Q: What does ML-r²SCAN give for crystalline MoTiC2 on amorphous Al2O3 (remark: a learned potential made the glass)?
A: The unrelaxed work of separation is 0.9 J/m².

Task: estimate the ML-r²SCAN result for the interface between Ta3Co and a-SiO2 (remark: a learned potential made the glass).
Answer: unrelaxed work of separation 2.3 J/m²

Q: What does ML-r²SCAN give for the interface between crystalline Ta3V and a-SiO2 (remark: a learned potential made the glass)?
A: The unrelaxed work of separation is 2.6 J/m².

Task: estimate the ML-r²SCAN result for largely disordered Ti3Sr on amorphous Al2O3 (remark: a learned potential made the glass).
Answer: unrelaxed work of separation 3.9 J/m²